Estimated by a model fitted to DFT

When a defect pair of Ga-site Sb and O-site P in monoclinic Ga2O3 is calculated with surrogate HSE, the E_b (energy released on pairing) for (P(O)–Sb(Ga))[−] from P(O)[−] + Sb(Ga)[0] is 0.64 eV.